Estimated by a model fitted to DFT

formula & symmetry & case & functional & remark & result \\
\hline
wurtzite AlN & - & As at a site normally held by N and a single Li atom replacing Al on neighbouring sites & surrogate HSE06 & - & complex binding energy, As_N(+1) + Li_Al(-1) → As_N–Li_Al(0) 2.79 eV \\
4H-SiC & - & Mg_Si-S_C complex & ML-estimated HSE06 & - & pair binding energy (Mg_Si(-2) + S_C(+2) → Mg_Si–S_C(0)) 2.67 eV \\
monoclinic ZrO2 & - & Si on O's site next to Ta on Zr's site & estimated HSE06 & shallow levels aren't counted & transition level above valence band (+3/+1) 2.66 eV \\
diamond cubic Si & Fd-3m & nearest-neighbour configuration of a single Pd atom replacing Si and substitutional N on the Si site & estimated HSE06 & shallow levels aren't counted & CBM-referenced depth of ε(+1/0) 0.72 eV \\
baddeleyite-type HfO2 & - & complex of yttrium on the hafnium site and an extra, interstitial oxygen atom & ML-HSE06 & - & reaction energy gain for Y_Hf(-1) + O_i(+1) → Y_Hf–O_i(0) 0.64 eV \\
β-Ga2O3 & - & Cr interstitial carrying total charge +1 & ML-r2SCAN & - & migration energy 0.33 eV \\
wurtzite GaN & P63mc & Co interstitial beside substitutional Li on the Ga sublattice & ML-HSE06 & - & charge-conserving binding energy for Li_Ga(0) + Co_i(+2) → Li_Ga–Co_i(+2) 2.86 eV \\
Al2O3 & R-3c & migration of interstitial Mo, corundum, charge +6 & ML-r2SCAN & - & migration enthalpy 4.87 eV \\